Machine-learning estimates, not calculations

fergusonite GdNbO₄(010)/orthorhombic YF₃(101) by estimated r²SCAN+rVV10 => ideal work of separation 0.9 J m⁻²
Sr(001) on a corundum-structured Ga₂O₃(112̄0) substrate by estimated r²SCAN+rVV10 (remark: this method failed a lab check: a work of adhesion's change between two substrates) => ideal work of separation 1.9 J m⁻²
hexagonal YB₂(101̄0)/PuBr3-type DyCl₃(010) by estimated r²SCAN+rVV10 (remark: this method failed a lab check: work of separation) => ideal work of separation 1.3 J m⁻²
P63/m Nb3S4(10-10) on P4/mmm TaRu(111) by estimated r²SCAN+rVV10 => ideal work of separation 2.5 J m⁻²
TiSi₂(010) [Cmcm]/bcc Li(111) by estimated r²SCAN+rVV10 => ideal work of separation 2.3 J m⁻²
fcc Pd(100)/orthorhombic In₄Te₃(010) by estimated r²SCAN+rVV10 (remark: this method failed a lab check: work of separation) => ideal work of separation 1.8 J m⁻²
hexagonal Mg(101̄0)/hexagonal Tm(101̄1) by estimated r²SCAN+rVV10 => ideal work of separation 1.9 J m⁻²
cubic HfW₂(110)/C15 YPt₂(110) by estimated r²SCAN+rVV10 => ideal work of separation 5.1 J m⁻²